Rough figures, taken from calculations and perturbed at random.

The approximate r²SCAN+rVV10 value of the unrelaxed work of separation for the single-layer SnO/ZrSiSe interface is 0.41 J/m².
Note that the approximate r2SCAN transition level above valence band (+1/0) for a defect pair of a P-for-Si substitution and a F-for-C substitution in 4H-SiC is 2.16 eV.
Modelling Ge replacing Ga or In at the interface of In0.25Ga0.75As grown on GaAs(001) (1.56×10¹⁴ per cm²) with approximate HSE06, one finds that the partition energy (inside In0.25Ga0.75As less inside GaAs) is -0.01 eV.
Note on Ar interstitial migration in Ga2O3 (C2/m, β-phase, net charge 0): upper bound on the migration barrier (within the (2 0 -1) plane) with approximate r2SCAN is about 2.8 eV.
Our approximate HSE06 estimate of the metastable transition level above valence band (-1/-2) for a defect pair of a Mg-for-Hf substitution and a Ga-for-Hf substitution in ordered Hf0.5Zr0.5O2 (Pc, an ordered alloy) (remark: the host may rearrange around Ga_Hf–Mg_Hf(-1)) is about 1.88 eV.
The electron barrier from the lower sheet into the upper obtained with approximate r²SCAN+rVV10 with HSE06 band edges for SiH on MoSi2N4 is about 0.84 eV.
Note that the approximate r2SCAN upper bound on the migration barrier (in all three dimensions) for Ge interstitial migration in ordered In0.5Ga0.5As (P-4m2, ordered zinc-blende, doubly positive) is 1.31 eV.
Checked the approximate r2SCAN unrelaxed work of separation for the Tc3Mo/amorphous ZrO2 interface (remark: a learned potential made the glass) and got 3.15 J/m².
Within approximate HSE06, the metastable transition level below conduction band (+3/+2) for interstitial Ga in beta-Ga2O3 comes to about 0.6 eV.
For a system consisting of a defect pair of an In vacancy defect and an Al-for-Ga substitution in ZnGaInO4 (P2/m, an ordered alloy) (remark: Al_Ga–v_In(-2) can rearrange into a lower defect; Al_Ga–v_In can rearrange into a lower defect), the approximate HSE06 metastable transition level below conduction band (-1/-2) is about 1.8 eV.
Using approximate HSE06 + SOC, we find that the electron barrier from the first layer into the second for the In0.3125Al0.6875As–In0.5625Ga0.4375As0.8125P0.1875 heterointerface on InP(001) is -0.37 eV.
